A fitted model's guesses

We ran ML-r2SCAN+U and HSE06 on K9Mn2SnF15 [P2_1, no. 4] and found that its electronic polarizability αe is 30.2 Å³ per formula unit.
When Sr4NiGe [P4/mcc, no. 124] is calculated with ML-r2SCAN, the interband contribution to ε2 at 0.75 eV is 26.4.